Machine-learning estimates, not calculations

Compound  System  Theory  Remark  Result
β-Ga2O3  nearest-neighbor pair of interstitial manganese and carbon substituting for oxygen  ML-HSE06  shallow levels aren't counted  depth of the +7/+6 level below the CBM 3.42 eV
corundum (Al2O3)  Fe on Al's site next to Zr on Al's site  ML-estimated HSE06  -  complex binding energy for total charge -1 0.84 eV